# Predictions of a model fitted to DFT for possibly hypothetical materials (not simulated directly)

## Sb3Co8Ir (R3m)
ML-r2SCAN results
ρ0 × λ: 18.9 ×10⁻¹⁶ Ω m²

## tetragonal Nb5W4Au (P4/mmm)
ML-r2SCAN results
ρ0 × λ: 10.4 ×10⁻¹⁶ Ω m²

## monoclinic Cu2Ag3Au2 (C2/m)
ML-r2SCAN results
ρ0 × λ: 10.0 ×10⁻¹⁶ Ω m²

## tetragonal Y2TiCoAs2O2 (P-4m2)
ML-r2SCAN results
ρ0 × λ: 48.2 ×10⁻¹⁶ Ω m²

## orthorhombic Ba3Sc5In9S10 (Cmcm)
ML-r2SCAN results
ρ0 × λ: 49.4 ×10⁻¹⁶ Ω m²

## tetragonal SrSbBiAs (P4/nmm)
ML-r²SCAN+rVV10 results
ρ0 × λ: 16.6 ×10⁻¹⁶ Ω m²

## cubic PdLi (Pm-3m)
ML-r2SCAN results
ρ0 × λ: 9.4 ×10⁻¹⁶ Ω m²

## PdGeSn (C2/m)
ML-r2SCAN results
ρ0 × λ: 14.3 ×10⁻¹⁶ Ω m²

## La2FeSn3Pd2Pt2 (P2/m)
ML-r2SCAN results
ρ0 × λ: 22.7 ×10⁻¹⁶ Ω m²

## orthorhombic ZrVW (Imma)
ML-r2SCAN results
ρ0 × λ: 9.9 ×10⁻¹⁶ Ω m²

## orthorhombic Sr2La6Zn9In3Ga20 (Ibam)
ML-r2SCAN results
ρ0 × λ: 28.5 ×10⁻¹⁶ Ω m²

## Ca4Pd2Ge3 (C2/m)
ML-r2SCAN results
ρ0 × λ: 26.5 ×10⁻¹⁶ Ω m²